ML-r2SCAN+rVV10 predicts that a-Si0.88B0.12O0.97N0.647 (remark: a learned potential made the glass) has an elastic modulus of 126 GPa.
ML-r2SCAN meta-GGA predicts that a Ta3Ni gate on HfO2, with 4.5 O/nm² at the interface (remark: a learned potential made the glass; this method failed a lab check) has an EWF of 3.98 eV.
an ML model of a dielectric-dependent hybrid with spin–orbit coupling predicts that the BaHfxTi1−xO3 (x = 0.75)–K0.5Ag0.5Nb0.5Sb0.5O3 heterointerface grown on BaHf0.75Ti0.25O3(001) (remark: this method failed a lab check) has a hole barrier from BaHf0.75Ti0.25O3 into K0.5Ag0.5Nb0.5Sb0.5O3 of -0.24 eV.
ML-r2SCAN+rVV10 gives ThSe3 in bilayer form (remark: this method failed a lab check) a work of separation W_sep of 0.277 J/m².
ML-HSE06 hybrid DFT predicts that Ti2Sn2N (No. 164) has an estimated VBM–CBM gap of 0.00 eV.
ML-r2SCAN meta-GGA gives Ti5Si4Ir (P4/mmm) a shear modulus of 80 GPa.
ML-HSE06 hybrid DFT predicts that lanthanum on the yttrium site in LaYGa2O6 (No. 88) (remark: further charges may be stable) has an acceptor level (0/−1) above Ev of 5.36 eV.
ML-r2SCAN+rVV10 predicts that KTlSiS3 (No. 11) has a bulk modulus K of 21.5 GPa.
ML-r2SCAN+rVV10 predicts that monolayer SnSe on Cu(111) has an unrelaxed work of adhesion of 1.11 J/m².
ML-r2SCAN+rVV10 gives amorphous Ba65Hf19Mo16 oxide (remark: a learned potential made the glass) an elastic modulus of 46.1 GPa.
ML-r2SCAN+rVV10 predicts that the (010) surface of Sr2ZnAs (Amm2) has a work function of 2.53 eV.
ML-r2SCAN+U gives Sr2ZnTeO6 (No. 87) an enthalpy of formation of -2.31 eV/atom.